Li6ZnF12 [R-3] / ML-r2SCAN / predicted band gap 0.3 eV